Surrogate-model predictions

| crystal | theory | remark | work of separation [J/m²] |
|---|---|---|---|
| Ti₂AlN(0001)/Ag₃Sn(100) | surrogate r²SCAN+rVV10 | - | 3.66 |
| La₂O₂S(011̄1)/InS(010) | surrogate r²SCAN+rVV10 | - | 0.77 |
| V₅Si₃(101)/TeO₃(011̄2) | surrogate r²SCAN+rVV10 | this method failed a lab check: work of separation | 6.74 |
| Fm-3m Co2FeAl(110) on Cmce CoGe2(201) | surrogate r²SCAN+rVV10 | - | 3.67 |
| BaNiO₃(101̄0)/GaSb(110) | surrogate r²SCAN+rVV10 | - | 0.3 |
| Ta₃B₂(100)/TbMg(110) | surrogate r²SCAN+rVV10 | - | 2.92 |
| Pm-3m YPd3(111) on P42/mnm SnO2(101) | surrogate r²SCAN+rVV10 | this method failed a lab check: work of separation | 2.31 |
| P42/mnm IrO2(101) on P63/mmc PtSb(10-10) | surrogate r²SCAN+rVV10 | - | 1.21 |